However they are worded, all statements below give machine-learned estimates of the named method's results, not calculations or measurements. Some random noise has been added.

With exchange and correlation described by ML-r2SCAN, the interface segregation energy (referenced to the dopant inside the semiconductor, negative if the best interface site attracts it) for the ScRh3/Si(110) heterointerface hosting Se substituting for Si (remark: an idealized interface) is -2.4 eV.
For interstitial Ti held at a vacancy decorated with one C on adjacent substitutional sites in germanium, the interstitial detachment energy (cost of moving the added interstitial far from the cluster, all species neutral) expected from ML-HSE06 is 4.6 eV.
Result for a single Li atom replacing Si as a nearest neighbour of a single S atom replacing Si in SiGe, ML-HSE06 level, neutral binding energy (referenced to the two isolated neutral defects, positive if pairing is favoured): 2.0 eV.
With the ML-HSE06 functional, the defect-defect binding energy for the 1NN complex of In at a site normally held by La with Na substituting for La in hexagonal La2O3 (remark: all defects neutral) works out to 1.3 eV.
For the pair binding energy (energy of the isolated neutral defects minus that of the neutral pair) for a complex of an extra C atom between lattice sites and a single Cu interstitial at nearest-neighbour separation in wurtzite BeO, the ML-HSE06 value is about 5.1 eV.
In the case of an extra H atom between lattice sites held at a single MgV defect in Si, the trapping energy (energy released when the neutral cluster binds one more neutral interstitial) from ML-HSE06 is 2.32 eV.
For the TiSi/Ge(110) heterointerface hosting the Mg-on-Ge substitution (remark: an idealized interface), the dopant segregation energy expected from ML-r2SCAN is -0.84 eV.
The entry for a pair of adjacent defects in SiGe (F-43m) comprising substitutional Pt on the Si site and P substituting for Ge (remark: all defects neutral) records the ML-HSE06 defect-pair binding energy as about 1.70 eV.
